Estimates, from a fitted model

ML-estimated band gap [eV]
La0.44Y0.56H3 is 2.3
Ba2CdTeS6 (space group I4/m) is 2.2
Nd0.96FeS0.75O2.25 is 1.4
Mg3V1.8Nb0.2Si3O12 is 2.4
Cs2TiNa1.8K0.2Se4 is 2.3
RbS5Sc3 (space group C2/m) is 2.2
Li0.95Be0.05Ge1.99Ga0.01P3 is 1.7
KCd4In5Se12 is 1.7